Machine-learning estimates, not calculations

Within ML-predicted r2SCAN+rVV10, P63/mmc Ti2AlN(0001) on Fm-3m Ni(110) is found to have a work of separation of 5.7 J/m². the L12 ThRh3(111)/cubic germanium(110) interface was studied in ML-predicted r2SCAN+rVV10 (remark: this method failed a lab check: work of separation), where its work of separation equals 3.15 J/m². Within ML-predicted r2SCAN+rVV10, Pnma IrSi(101) on P-3m1 MgI2(01-11) (remark: this method failed a lab check: work of separation) is found to have a work of separation of 0.43 J/m². the trigonal Li2CeP2(0001)/half-Heusler LiAlGe(110) interface was studied in ML-predicted r2SCAN+rVV10, where its work of separation equals 0.62 J/m².